Machine-learning estimates, not calculations

Fm-3m InTe(111) on P6222 NbGe2(0001); ML-predicted r2SCAN+rVV10; interface separation energy: 1.49 J/m2
ScSi (010) (Cmcm)/Tm (0001) (P63/mmc) stack; ML-predicted r2SCAN+rVV10; interface separation energy: 2.27 J/m2
Ni2Si (101) (Pnma)/Li2Se (111) (Fm-3m) stack; ML-predicted r2SCAN+rVV10 (remark: this method failed a lab check: work of separation); interface separation energy: 0.87 J/m2
Pd (001) in contact with Ga-terminated Ti2GaC (0001) (211 MAX type); ML-predicted r2SCAN+rVV10 (remark: this method has passed no lab check, and failed one on pairs that react); work of interfacial separation per unit area: 4.58 J/m2
CsCl (110) (Pm-3m)/SiGe (110) (F-43m) stack; ML-predicted r2SCAN+rVV10; interface separation energy: 0.31 J/m2
Ce (111) in contact with YPO4 (100) (zircon type); ML-predicted r2SCAN+rVV10 (remark: this method failed a lab check: a work of adhesion's change between two substrates); work of interfacial separation per unit area: 1.27 J/m2
NaH (100) (Fm-3m)/K2HgO2 (001) (I4/mmm) stack; ML-predicted r2SCAN+rVV10; interface separation energy: 0.25 J/m2
NbO (110) (Pm-3m)/MgTiO3 (10-14) (R-3) stack; ML-predicted r2SCAN+rVV10 (remark: this method failed a lab check: work of separation); interface separation energy: 1.63 J/m2
WS2 (0001) (P63/mmc)/NaI (100) (Fm-3m) stack; ML-predicted r2SCAN+rVV10; interface separation energy: 0.22 J/m2
Ca (111) in contact with TiSi (001) (FeB type); ML-predicted r2SCAN+rVV10 (remark: this method has passed no lab check, and failed one on pairs that react); work of interfacial separation per unit area: 1.78 J/m2
PtSi (100) (Pnma)/Ti2InN (10-10) (P63/mmc) stack; ML-predicted r2SCAN+rVV10; interface separation energy: 2.07 J/m2
NbIr (101) (P4/mmm)/NaBr (100) (Fm-3m) stack; ML-predicted r2SCAN+rVV10 (remark: this method failed a lab check: work of separation); interface separation energy: 0.56 J/m2
KPrTe2 (0001) (R-3m)/PrBr3 (10-10) (P63/m) stack; ML-predicted r2SCAN+rVV10; interface separation energy: 0.35 J/m2
Ta3B2 (110) (P4/mbm)/IrF3 (0001) (R-3c) stack; ML-predicted r2SCAN+rVV10 (remark: this method failed a lab check: work of separation); interface separation energy: 5.49 J/m2
P42/mnm IrO2(110) on Pnnm PtO2(010); ML-predicted r2SCAN+rVV10 (remark: this method failed a lab check: work of separation); interface separation energy: 1.26 J/m2
Pnma ZrGe(001) on P-62m CaAgP(0001); ML-predicted r2SCAN+rVV10 (remark: this method failed a lab check: work of separation); interface separation energy: 1.39 J/m2